Surrogate-model predictions

{"formula": "wurtzite beryllium oxide", "sg": "No. 186", "case": "interstitial C diffusion, charge state 0", "xc": "ML-HSE06", "migration barrier [eV]": 1.62}
{"formula": "polar orthorhombic hafnia", "sg": "No. 29", "case": "Br–vacancy pair moving on the O sublattice, charge state +3", "xc": "ML-r2SCAN", "migration barrier [eV]": 1.73}